formula  space group  method  remark  result
orthorhombic K7NbO24S6  C2221, No. 20  ML-DFT (r2SCAN)  -  static εr 6.6
Cu(110)/single-layer ZrS3  -  ML-r2SCAN+rVV10 with HSE06 band edges  this method failed a lab check  n-SBH 0.22 eV